Estimates, from a fitted model

# ML-estimated direct gap E_g^d [eV]; ML-estimated hardness [GPa]; ML-estimated fundamental gap [electronvolts]; ML-estimated atomic volume [Å³]
BiTl<sub>2</sub>Dy<sub>3</sub>O<sub>7</sub>: 3.1 4.45 2.72 16.5
SbSe2: 1.3 0.94 1.16 27
Y<sub>0.9</sub>Gd<sub>0.1</sub>BiO<sub>3</sub>: 3.7 5.3 3.08 15.5
Ge<sub>0.8</sub>Sn<sub>0.2</sub>S [Pnma]: 1.5 1.23 1.45 22
BaScCuSe3: 1.9 2.51 1.64 24
Li6Ti2O7: 4.9 5.1 4.19 9.5
CaC<sub>2</sub>Br<sub>2</sub>O<sub>2</sub>: 4.4 1.76 4.10 20
Sn0.9Ga0.1Te: 0.18 0.75 0.26 31
EuYCuTe3: 1.2 1.74 1.21 29
Ca<sub>0.9</sub>Cu<sub>0.1</sub>O: 3.2 7.4 3.25 13.6
Ce3MnTl3Te7: 0.75 1.18 0.88 33
HfIrSb: 1.9 7.9 1.84 20
TbSI: 3.5 1.75 3.37 33
WTa0.005Se1.995 [P63/mmc]: 1.6 4.19 1.54 20
Mo<sub>6</sub>AgScLa<sub>6</sub>O<sub>23</sub>: 1.5 8.5 1.01 13.2
RbSmTe2: 2.5 1.23 2.21 38
CuTmBaSe<sub>3</sub> [Cmcm]: 2.2 2.30 1.99 25
ZnSb<sub>2</sub>S<sub>6</sub>: 2.1 1.88 1.77 23
Li0.1InAg0.9O2: 2.8 4.60 2.81 14.3
KSmGe2S6: 3.2 2.79 2.73 25
Zn0.42Ba0.6O2: 4.6 3.68 3.91 14.1
TiGd<sub>2</sub>BaN<sub>4</sub>: 2.2 8.0 1.94 16.3
LiLuSe<sub>2</sub>: 3.7 2.14 2.93 22
CNF: 8.7 1.42 8.54 15.1
Cs2GaCoI4O14: 3.4 2.86 3.10 17.3
NaGeP: 1.8 3.56 1.25 22
KLaO<sub>3</sub> [R-3c]: 4.5 3.24 4.07 16.8
Ge<sub>0.96</sub>Mg<sub>0.04</sub>: 0.78 5.8 0.71 23
HgSb2S4: 1.8 0.75 1.73 25
RbTaN2: 2.9 5.8 2.56 19.5
CuDyZnSe<sub>3</sub>: 2.0 2.22 1.78 22
SnSb<sub>4</sub>Se<sub>7</sub>: 0.55 0.86 0.74 27